Values estimated by a neural network for possibly hypothetical materials (not calculations):

## Al4SnS7 in P212121
ML-r2SCAN meta-GGA results
Debye temperature from the first moment of the phonon density of states: 504 K